Estimated by a model fitted to DFT

Formula, Functional, Remark, Result
Cd(0001) on CaCO3(10−14) (calcite structure), estimated r2SCAN+rVV10, this method failed a lab check: a work of adhesion's change between two substrates, separation work 0.39 J/m2
D8m W5Si3(101) on a TiSi2(001) [Fddd] substrate, estimated r2SCAN+rVV10, -, ideal work of separation (W_sep) 3.81 J/m2
cubic CoGa(111) on a FeB-type ZrGe(010) substrate, estimated r2SCAN+rVV10, -, ideal work of separation (W_sep) 3.72 J/m2
Pm-3m SrMg(110) on Pnnm Ti2Se(100), estimated r2SCAN+rVV10, -, ideal work of separation (W_sep) 1.72 J/m2
orthorhombic YGe3(010) on a monoclinic Pt5Se4(001) substrate, estimated r2SCAN+rVV10, -, ideal work of separation (W_sep) 2.45 J/m2
CuAu-I-type MnPt(001) on a B3 BeTe(100) substrate, estimated r2SCAN+rVV10, this method failed a lab check: work of separation, ideal work of separation (W_sep) 1.92 J/m2
cubic TaN(100) on a monoclinic ScNbO4(010) substrate, estimated r2SCAN+rVV10, this method failed a lab check: work of separation, ideal work of separation (W_sep) 1.72 J/m2
cubic Nb3Pt(110) on a body-centered cubic Mo(110) substrate, estimated r2SCAN+rVV10, -, ideal work of separation (W_sep) 4.82 J/m2
cubic BeS(111)A on a rhombohedral Tl2O(0001) substrate, estimated r2SCAN+rVV10, -, ideal work of separation (W_sep) 0.47 J/m2
cubic Laves phase MgCu2(110) on an orthorhombic Ti9Se2(100) substrate, estimated r2SCAN+rVV10, -, ideal work of separation (W_sep) 3.3 J/m2
AgMg(110) on a β-YF3-type YF3(010) substrate, estimated r2SCAN+rVV10, this method failed a lab check: a work of adhesion's change between two substrates, separation work 0.37 J/m2
P6/mmm ScB2(0001) on 4H SiC(0001)A, estimated r2SCAN+rVV10, this method failed a lab check: work of separation, ideal work of separation (W_sep) 4.76 J/m2
3C-Ag(100) on a trigonal Ag2BaS2(0001) substrate, estimated r2SCAN+rVV10, this method failed a lab check: work of separation, ideal work of separation (W_sep) 1.15 J/m2
Pnma NiGe(001) on P63mc BeO(10-10), estimated r2SCAN+rVV10, this method failed a lab check: work of separation, ideal work of separation (W_sep) 0.6 J/m2
Cmcm ScGe(001) on P4/mmm NbRu(110), estimated r2SCAN+rVV10, -, ideal work of separation (W_sep) 3.23 J/m2
grossite CaAl4O7(110) on a tetragonal RbAlF4(100) substrate, estimated r2SCAN+rVV10, -, ideal work of separation (W_sep) 1.37 J/m2
CuPd(110) on a TiSi2(010) (C49 type) substrate, estimated r2SCAN+rVV10, "this method has passed no lab check, and failed one on pairs that react", separation work 3.7 J/m2
cubic TiIr3(100) on an orthorhombic YSi(001) substrate, estimated r2SCAN+rVV10, -, ideal work of separation (W_sep) 3.99 J/m2
P4/mbm Ta3B2(111) on R3m MoS2(0001), estimated r2SCAN+rVV10, this method failed a lab check: work of separation, ideal work of separation (W_sep) 1.36 J/m2
orthorhombic MoGe2(001) on a C54 RuAl2(111) substrate, estimated r2SCAN+rVV10, this method failed a lab check: work of separation, ideal work of separation (W_sep) 2.98 J/m2
cubic K2SiF6(110) on a hexagonal Si3N4(10-10) substrate, estimated r2SCAN+rVV10, -, ideal work of separation (W_sep) 0.99 J/m2
tetragonal Pt2Si(112) on a TiAl3-type NbGa3(101) substrate, estimated r2SCAN+rVV10, -, ideal work of separation (W_sep) 2.93 J/m2
tetragonal CuAu(110) on a hexagonal MoTe2(0001) substrate, estimated r2SCAN+rVV10, this method failed a lab check: work of separation, ideal work of separation (W_sep) 0.93 J/m2
tetragonal Hf3Si2(100) on a hexagonal CdS(11-20) substrate, estimated r2SCAN+rVV10, this method failed a lab check: work of separation, ideal work of separation (W_sep) 2.52 J/m2